Estimates from a network trained on simulations for materials that may not exist (not simulated directly).

compound & symmetry & method & remark & result \\
\hline
junction between Mg0.3125Cd0.0625Zn0.625O and InxAl1−xN (x = 0.3125) on In0.0625Al0.9375N(0001) & - & ML-HSE06 + spin-orbit coupling & this method failed a lab check & hole barrier from the first layer into the second -0.2 eV \\
Nd4B3O4 & P2/m & ML-r²SCAN & - & energy of formation -2.4 eV/atom \\
Li2Ga2TeN2 & Cmmm & ML-r²SCAN+rVV10 & - & hole mass 0.6 m_e \\
amorphous La43Zr32Ba25 oxide & - & ML-r²SCAN+rVV10 & a learned potential made the glass & Young's modulus 73 GPa \\
Ba5ZnSi2Ge2Pt8 & Cmcm & ML-r²SCAN & - & bulk modulus 77 GPa \\
junction between In0.125Al0.125Ga0.75Sb and CdxMg1−xS (x = 0.5) on Al0.4375Ga0.5625P(110) & - & ML-HSE06 + spin-orbit coupling & this method failed a lab check & hole barrier from the first layer into the second 2.5 eV \\
amorphous Ta49Al22Zr20Si9 oxide & - & ML-r²SCAN+rVV10 & a learned potential made the glass & Young's modulus 102 GPa \\
Tl2CuNbS4 & Fddd & ML-r²SCAN+rVV10 & - & hole mass 1.3 m_e \\